# A fitted model's guesses (not calculations)

Cu-Hf glass (28 at.% Hf, balance Cu) by ML-r²SCAN (remark: a learned potential made the glass; the modulus is about 15% above a fully relaxed glass's) → modulus of elasticity 97 GPa
kesterite Cu<sub>2</sub>ZnGeTe<sub>4</sub>(001) on top of perovskite YScO<sub>3</sub>(100) by ML-r2SCAN+rVV10 with HSE06 band edges → valence-band edge of Cu<sub>2</sub>ZnGeTe<sub>4</sub> above that of YScO<sub>3</sub> 2.98 eV
Rb2BaO2 (R-3m), (0001) surface by ML-r2SCAN+D4 → ionization potential 1.35 eV
Nb<sub>3</sub>Be on an a-SiO<sub>2</sub> substrate by ML-r²SCAN (remark: a learned potential made the glass; this method failed a lab check) → effective work function (EWF) 3.99 eV
Sb3O(PO4)3 (P21/m) by ML-r2SCAN+D4 → enthalpy of formation -1.91 eV per atom
interface of In<sub>x</sub>Al<sub>1−x</sub>P (x = 0.875) with Al<sub>x</sub>Ga<sub>1−x</sub>As (x = 0.1875), coherently strained to (110)-oriented Ge by ML-HSE06+SOC (remark: this method failed a lab check) → conduction-band edge of Al<sub>0.1875</sub>Ga<sub>0.8125</sub>As above that of In<sub>0.875</sub>Al<sub>0.125</sub>P 0.11 eV
bilayer NaRh3H3O3 by ML-r2SCAN+rVV10 (remark: this method failed a lab check) → separation energy per unit area 0.581 J m-2
Rh<sub>3</sub>Nb on an a-SiO<sub>2</sub> substrate by ML-r²SCAN (remark: a learned potential made the glass; this method failed a lab check) → effective work function (EWF) 4.40 eV
AgBiO<sub>2</sub> (R-3m) by ML-r²SCAN → ε<sub>inf</sub> 6.21
orthorhombic PbZrO<sub>3</sub>(001) with a cubic BeSe(110) overlayer by ML-r2SCAN+rVV10 (remark: this method failed a lab check) → work of separation per unit area 0.99 J m-2
Rb<sub>2</sub>AgSbS<sub>4</sub> (Pnn2), S self-interstitial, in the growth that favours it most by ML-r2SCAN+rVV10 with HSE06 band edges (remark: further charges may be stable) → defect formation energy at mid-gap 0.81 eV
Cd<sub>3</sub>GeO (Pnma) by ML-G0W0 with spin-orbit coupling → predicted electronic band gap 0.20 eV
MgPtO<sub>3</sub> (R-3), Mg diffusion via vacancies, ion charge: 2, path: the easiest by ML-r2SCAN on a learned potential's paths → E<sub>m</sub> 1.53 eV
Ca<sub>10</sub>Al<sub>4</sub>Ni<sub>9</sub>Sn<sub>6</sub>Bi<sub>3</sub> (R32) by ML-r²SCAN → enthalpy of formation -0.56 eV per atom
Au(111) on AlF3(01−12) (rhombohedral trifluoride structure) by ML-r2SCAN+rVV10 with HSE06 band edges → electron barrier height 2.30 eV
Be16Cu16SiGe7O40 (P21/m) by ML-r2SCAN, quasi-harmonic to first order → r²SCAN orientation-averaged coefficient of linear thermal expansion at 300 K 5.2 10⁻⁶/K
K6Sn2(BO3)4(SO4) (Fd-3) by ML-HSE → predicted electronic band gap 5.04 eV
Ti8CuB7Pt8 (Fm-3m) by ML-r2SCAN, quasi-harmonic to first order → r²SCAN orientation-averaged coefficient of linear thermal expansion at 300 K 7.9 10⁻⁶/K
ZnP<sub>2</sub>S<sub>6</sub> (C2/c), In substituting for Zn by ML-DD-RSH-CAM (remark: further charges may be stable) → (-/0) defect level above the top of the valence band 2.31 eV
single-layer BiOBr on a Ti<sub>2</sub>CCl<sub>2</sub> electrode by ML-r2SCAN+rVV10 with HSE06 band edges (remark: this method failed a lab check) → electron barrier height -0.09 eV
Ca<sub>3</sub>Cu<sub>2</sub>In<sub>3</sub> (C2/m) by ML-r²SCAN → resistivity ρ at 300 K 23.8 μΩ cm
Li<sub>5</sub>InO<sub>4</sub> (R32) by ML-HSE → ε<sub>inf</sub> 3.09
potassium in titanium at 750 K by ML-r²SCAN → free energy of grain boundary segregation -0.49 eV
KAlO2 (P4/mmm) by ML-r2SCAN, quasi-harmonic to first order → r²SCAN orientation-averaged coefficient of linear thermal expansion at 300 K 13.0 10⁻⁶/K
MgZnTe<sub>2</sub> (P-4m2), neutral Zn vacancy defect, Zn-rich by ML-r2SCAN+rVV10 → ΔE<sub>f</sub> 3.14 eV
orthorhombic Ag<sub>3</sub>PSe<sub>4</sub>(010) with a trigonal Ag<sub>2</sub>F(10-10) overlayer by ML-r2SCAN+rVV10 with HSE06 band edges (remark: this method failed a lab check) → electron barrier height 0.56 eV
MgPd6Cu2 (Cmcm) by ML-r²SCAN → plasma energy 4.41 eV
Er2OS2 (P21/c), (10-2) surface, from the bulk band edges by ML-HSE (remark: 4f levels left out) → ionization potential 6.24 eV
SiSnSe2S2 (P213), Sb on Sn's site, in the growth that favours it most by ML-r2SCAN with HSE06 band edges (remark: further charges may be stable) → defect formation energy at mid-gap 0.70 eV
Ba<sub>2</sub>Cu<sub>2</sub>Al<sub>3</sub> (C2/m), pair of Al_Cu and Cu_Al antisite defects, charge: 0 by ML-r²SCAN → total energy change on exchanging the positions of two nearby atoms 0.53 eV
Ga3Zn (Pm-3n), Ga and Zn on each other's sites, charge: 0 by ML-r²SCAN → total energy change on exchanging the positions of two nearby atoms 0.17 eV
K<sub>3</sub>Pb<sub>2</sub>NpS<sub>6</sub> (Pbam) by ML-r2SCAN+rVV10 → m<sub>e</sub>* 8.9 m_e